Surrogate-model predictions

monoclinic HfO2, Se at an O site next to Ti on the Hf site
functional: estimated HSE06
remark: shallow levels aren't counted
ε(-1/-2) above the valence band maximum: 5.22 eV

4H-SiC, 1NN complex of one Ni atom in an interstitial position with a single C interstitial
functional: ML-estimated HSE06
remark: shallow levels aren't counted
0/-1 level, VBM-referenced: 2.55 eV